Surrogate-model predictions

ML-HSE06 predicts that a pair made of interstitial Be and interstitial H in molybdenite (molybdenum(IV) sulfide) (P6₃/mmc) (remark: shallow levels aren't counted) has a transition level above valence band (+1/0) of 1.34 eV.
estimated HSE06 gives a pair made of a substitutional O impurity and a substitutional Pt impurity in Si (elemental silicon) (remark: shallow levels aren't counted) a transition level above valence band (+2/+1) of 0.15 eV.
surrogate HSE06 predicts that a pair made of Cl incorporated on the O sublattice and Nb incorporated on the Ti sublattice in anatase (titanium(IV) oxide) (remark: shallow levels aren't counted) has a transition level above valence band (+4/+2) of 1.04 eV.
estimated HSE06 predicts that a pair made of Sc incorporated on the In sublattice and interstitial Fe in CuAu-type In₀.₅Ga₀.₅As (chemically ordered alloy) has a binding energy (positive if they attract) (Sc_In(0) + Fe_i(+1) → Sc_In–Fe_i(+1)) of 0.15 eV.